Surrogate-model predictions for materials that may not exist (not simulated directly):

hexagonal NdGa₂(10-11) on top of rhombohedral SrCN₂(11-20) was studied in ML-r²SCAN+rVV10 (remark: this method failed a lab check), where its work of separation (WoS) equals 0.8 J/m2. Vac_Zn in TlCuZn₁₂S₁₄ in R3 was studied in ML-r²SCAN+rVV10 with HSE06 band edges (remark: further charges may be stable), where its (+1/0) CTL above the VBM equals 0.1 eV.